- Sc4ZrNi (P4/mmm): ML-r2SCAN meta-GGA R at λ = 650 nm 54.4 %
- In2Ta5Si2 (Cmce, #64): ML-r2SCAN meta-GGA R at λ = 650 nm 52.3 %
- Pt6CrIn (P4/mmm, #123): ML-r2SCAN meta-GGA R at λ = 650 nm 64.0 %
- Y6Ag5P (Immm): ML-r2SCAN meta-GGA R at λ = 650 nm 47.9 %
- Ca3Y10ZrBi13 (P4/mmm): ML-r²SCAN+rVV10 R at λ = 650 nm 41.9 %
- Al3B20 (Cmmm, #65): ML-r2SCAN meta-GGA R at λ = 650 nm 21.8 %
- Ru3PaC (Pm-3m, #221): ML-r2SCAN meta-GGA R at λ = 650 nm 48.6 %
- ZrFe3B4 (Pmm2): ML-r2SCAN meta-GGA R at λ = 650 nm 53.3 %
- Cu16Cr4Zn3Al (I-4m2, #119): ML-r2SCAN meta-GGA R at λ = 650 nm 64.6 %
- In2Pt7GaP2 (Cmmm): ML-r2SCAN meta-GGA R at λ = 650 nm 58.3 %
- InPd5Sb (P4/mmm, #123): ML-r2SCAN meta-GGA R at λ = 650 nm 68.3 %
- NbRu4Ag3La2 (P-4m2, #115): ML-r2SCAN meta-GGA R at λ = 650 nm 59.3 %
- Sn3YCa2 (P-3m1, #164): ML-r²SCAN+rVV10 R at λ = 650 nm 59.6 %
- Sr7Al14CrPt8 (I4/mmm): ML-r2SCAN meta-GGA R at λ = 650 nm 57.4 %
- PtIrCuZn5Ca6 (Pmmn, #59): ML-r2SCAN meta-GGA R at λ = 650 nm 62.0 %
- Lu2Zn6La (P4/mmm, #123): ML-r2SCAN meta-GGA R at λ = 650 nm 62.2 %